Estimates for ideal, clean interfaces

Calculations on the tetragonal Y2BiO2(101)/rhombohedral RbYS2(11-20) interface with ML-r2SCAN+rVV10 (remark: this method failed a lab check: work of separation) yield an ideal work of separation (W_sep) of 0.9 J/m².
Calculations on the rhombohedral NaTmS2(10-14)/rhombohedral NaInS2(10-14) interface with ML-r2SCAN+rVV10 yield an ideal work of separation (W_sep) of 1.1 J/m².
With ML-r2SCAN+rVV10, we obtain for the tetragonal RbAgO(110)/cubic gallium phosphide (110) interface an ideal work of separation (W_sep) of 0.4 J/m².
With ML-r2SCAN+rVV10, we obtain for Cmcm ZrSi2(001) on R-3c LaCuO3(10-14) an ideal work of separation (W_sep) of 3.4 J/m².
With ML-r2SCAN+rVV10, we obtain for the face-centered cubic gold(100)/hexagonal molybdenum diselenide (0001) interface (remark: this method failed a lab check: work of separation) an ideal work of separation (W_sep) of 0.9 J/m².
Calculations on I4/mmm Hf3Te2(001) on Pm-3m Ti3InN(100) with ML-r2SCAN+rVV10 yield an ideal work of separation (W_sep) of 1.1 J/m².
With ML-r2SCAN+rVV10, we obtain for the cubic ZrRh3(110)/cubic gallium phosphide (110) interface (remark: this method failed a lab check: work of separation) an ideal work of separation (W_sep) of 3.5 J/m².
Calculations on the cerium(001)/silica(0001) (quartz type) interface with ML-r2SCAN+rVV10 (remark: this method failed a lab check: a work of adhesion's change between two substrates) yield a separation work of 0.4 J/m².
Calculations on the FeB-type titanium monoboride (001)/orthorhombic FeAl3Si2(001) interface with ML-r2SCAN+rVV10 yield an ideal work of separation (W_sep) of 4.2 J/m².
Calculations on Ba(110) on Mo2N(100) (anti-anatase structure) with ML-r2SCAN+rVV10 (remark: this method has passed no lab check, and failed one on pairs that react) yield a separation work of 1.7 J/m².
Calculations on the tetragonal cadmium tin arsenide (110)/monoclinic SrBiO3(010) interface with ML-r2SCAN+rVV10 yield an ideal work of separation (W_sep) of 1.5 J/m².
With ML-r2SCAN+rVV10, we obtain for the ζ-Fe2N-type ditungsten carbide (010)/low-BaSi2O5(100) interface (remark: this method failed a lab check: work of separation) an ideal work of separation (W_sep) of 0.7 J/m².
Calculations on the B2 TmTl(111)/cubic LaRh2(111) interface with ML-r2SCAN+rVV10 yield an ideal work of separation (W_sep) of 3 J/m².
Calculations on Cmcm VB(001) on Pm-3m NbIr3(110) with ML-r2SCAN+rVV10 yield an ideal work of separation (W_sep) of 6.3 J/m².
Calculations on the hexagonal LaZn5(11-21)/tetragonal barium trisulfide (100) interface with ML-r2SCAN+rVV10 (remark: this method failed a lab check: work of separation) yield an ideal work of separation (W_sep) of 2 J/m².
With ML-r2SCAN+rVV10, we obtain for the orthorhombic Ta5B6(010)/Chevrel-phase Mo3Te4(10-11) interface an ideal work of separation (W_sep) of 1.5 J/m².
Calculations on the simple cubic polonium(100)/trigonal magnesium antimonide (10-11) interface with ML-r2SCAN+rVV10 (remark: this method failed a lab check: work of separation) yield an ideal work of separation (W_sep) of 0.5 J/m².
With ML-r2SCAN+rVV10, we obtain for the rhombohedral HgIn(01-12)/tetragonal yttrium disilicide (101) interface an ideal work of separation (W_sep) of 1.5 J/m².
Calculations on the tetragonal titanium hydride (101)/orthorhombic platinum silicide (100) interface with ML-r2SCAN+rVV10 yield an ideal work of separation (W_sep) of 2.1 J/m².
With ML-r2SCAN+rVV10, we obtain for the cubic LuPd(100)/orthorhombic potassium peroxide (111) interface (remark: this method failed a lab check: work of separation) an ideal work of separation (W_sep) of 0.5 J/m².
With ML-r2SCAN+rVV10, we obtain for the A15 Nb3Te(100)/monoclinic yttrium tantalate (001) interface (remark: this method failed a lab check: work of separation) an ideal work of separation (W_sep) of 1.7 J/m².
Calculations on Fd-3m CoAl2O4(100) on Pm-3m ScF3(100) with ML-r2SCAN+rVV10 yield an ideal work of separation (W_sep) of 2.5 J/m².
With ML-r2SCAN+rVV10, we obtain for the hexagonal hafnium(0001)/tetragonal Ir3Si(110) interface an ideal work of separation (W_sep) of 6.7 J/m².
Calculations on Pnma TiSi(001) on I-42d CuAlS2(101) with ML-r2SCAN+rVV10 (remark: this method failed a lab check: work of separation) yield an ideal work of separation (W_sep) of 1.5 J/m².
Calculations on the tetragonal dimolybdenum nitride (101)/tetragonal TaRu(101) interface with ML-r2SCAN+rVV10 yield an ideal work of separation (W_sep) of 5.2 J/m².
Calculations on the cubic calcium(111)/tetragonal Nb4N5(001) interface with ML-r2SCAN+rVV10 yield an ideal work of separation (W_sep) of 1.9 J/m².
With ML-r2SCAN+rVV10, we obtain for the hexagonal zirconium diboride (11-20)/rhombohedral NaTmS2(10-14) interface (remark: this method failed a lab check: work of separation) an ideal work of separation (W_sep) of 1.5 J/m².
With ML-r2SCAN+rVV10, we obtain for the hexagonal vanadium aluminum carbide (0001)/cubic ruthenium aluminide (110) interface an ideal work of separation (W_sep) of 5.3 J/m².
With ML-r2SCAN+rVV10, we obtain for the rutile-type ruthenium dioxide (100)/cubic iron monosilicide (110) interface (remark: this method failed a lab check: work of separation) an ideal work of separation (W_sep) of 3.9 J/m².
Calculations on W(110) on TaB(111) (CrB structure) with ML-r2SCAN+rVV10 (remark: this method has passed no lab check, and failed one on pairs that react) yield a separation work of 5.3 J/m².
Calculations on the hexagonal vanadium aluminum carbide (0001)/rhombohedral KErTe2(10-14) interface with ML-r2SCAN+rVV10 (remark: this method failed a lab check: work of separation) yield an ideal work of separation (W_sep) of 1.8 J/m².
With ML-r2SCAN+rVV10, we obtain for the cubic YZn(100)/orthorhombic Pd2B(010) interface an ideal work of separation (W_sep) of 3.4 J/m².